Surrogate-model predictions

orthorhombic Nb2C(100)/cubic NdTe(100) junction; ML-predicted r²SCAN+rVV10; work of separation: 2.01 J/m²
P21/c Co2Al9(101) on P6/mmm ThIr5(10-10); ML-predicted r²SCAN+rVV10; work of separation: 4.37 J/m²
hexagonal SrPd5(0001)/cubic Na(110) junction; ML-predicted r²SCAN+rVV10; work of separation: 2 J/m²
C2/m Ni3Sn4(100) on P4/mbm RbAlF4(100); ML-predicted r²SCAN+rVV10 (remark: this method failed a lab check: work of separation); work of separation: 0.5 J/m²
orthorhombic Ru2Si(010)/hexagonal Ti(10-11) junction; ML-predicted r²SCAN+rVV10; work of separation: 5.33 J/m²
cubic Nb3Pt(110)/cubic SrTl(110) junction; ML-predicted r²SCAN+rVV10; work of separation: 2.49 J/m²
monoclinic Ir4Si5(001)/cubic TiRu(100) junction; ML-predicted r²SCAN+rVV10; work of separation: 5.26 J/m²
orthorhombic NaMgF3(101)/tetragonal Sr2ZnN2(001) junction; ML-predicted r²SCAN+rVV10; work of separation: 1.78 J/m²